Estimated by a model fitted to DFT

{"compound": "X1-La2SiO5(100) on orthorhombic zinc silicon nitride (010)", "method": "surrogate r2SCAN+rVV10", "ideal work of separation [J/m^2]": 1.57}
{"compound": "orthorhombic chromium monoboride (010) on hexagonal manganese telluride (0001)", "method": "surrogate r2SCAN+rVV10", "remark": "this method failed a lab check: work of separation", "ideal work of separation [J/m^2]": 1.81}